Predictions of a model fitted to DFT (not calculations):

We ran ML-r²SCAN and HSE06 on Bi8TiF6 in P4/nmm and found that its ε_∞ is 10.3.

We ran ML-r2SCAN on AlOF in Cmcm and found that its ε_∞ is 2.35.

We ran ML-HSE06 on Ca5Nb4O15 in P-3m1 and found that its ε_∞ is 4.33.

When F7Rb3Si in P4/mbm is calculated with ML-r2SCAN, the ε_∞ is 2.01.